Approximate values from a learned model for possibly hypothetical materials (not first-principles results).

ML-r²SCAN+rVV10 with HSE06 band edges run on film of Ti(0001) on Ta2O5(111) (B-type pentoxide structure) finished: electron barrier = 0.57 eV
ML-r²SCAN+rVV10 with HSE06 band edges run on film of Nb(110) on Ca-ended CaZrO3(010) (orthorhombic perovskite structure) finished: electron barrier = 1.01 eV
ML-r²SCAN+rVV10 with HSE06 band edges run on film of CuPd(110) on AlF3(10−10) (rhombohedral trifluoride structure) finished: electron barrier = 2.66 eV
ML-r²SCAN+rVV10 with HSE06 band edges run on film of Bi(0001) on YPO4(100) (zircon structure) finished: electron barrier = 3.52 eV
ML-r²SCAN+rVV10 with HSE06 band edges run on film of Pd(111) on Sb2O3(100) (valentinite structure) finished: electron barrier = 1.61 eV
ML-r²SCAN+rVV10 with HSE06 band edges run on film of CuZn(110) on CaO(001) (rock salt structure) finished: electron barrier = 2.93 eV
ML-r²SCAN+rVV10 with HSE06 band edges run on film of Zn(0001) on Y2SiO5(001) (X2 oxyorthosilicate structure) finished: electron barrier = 3.01 eV
ML-r²SCAN+rVV10 with HSE06 band edges run on Ag(001) on InTaO4(010) (wolframite structure) finished: electron barrier = 2.09 eV
ML-r²SCAN+rVV10 with HSE06 band edges run on Ir(111) on Y2Si2O7(110) (thortveitite structure) finished: electron barrier = 3.00 eV
ML-r²SCAN+rVV10 with HSE06 band edges run on film of Al(001) on LiF(110) (rock salt structure) finished: electron barrier = 4.96 eV
ML-r²SCAN+rVV10 with HSE06 band edges run on film of Ir(001) on InTaO4(−111) (wolframite structure) finished: electron barrier = 2.36 eV
ML-r²SCAN+rVV10 with HSE06 band edges run on Cd(0001) on HfO2(001) (baddeleyite structure) finished: electron barrier = 1.31 eV
ML-r²SCAN+rVV10 with HSE06 band edges run on Pb(111) on Sr-ended SrZrO3(010) (orthorhombic perovskite structure) finished: electron barrier = 2.18 eV
ML-r²SCAN+rVV10 with HSE06 band edges run on film of TiAl(101) on SiO2(110) (rutile structure) finished: electron barrier = 3.37 eV
ML-r²SCAN+rVV10 with HSE06 band edges run on Ta(110) on Nb2O5(110) (B-type pentoxide structure) finished: electron barrier = 0.22 eV
ML-r²SCAN+rVV10 with HSE06 band edges run on film of Cu(001) on BaF2(111) (fluorite structure) finished: electron barrier = 3.29 eV